| compound | symmetry | method | result |
|---|---|---|---|
| Sr2Au5Ge | Pmm2 | ML-r²SCAN | bulk elastic modulus 68 GPa |
| sodium chloride (110) (rock salt structure)/cobalt(0001) interface | - | ML-r2SCAN+rVV10 with HSE06 band edges | electron barrier height 2.5 eV |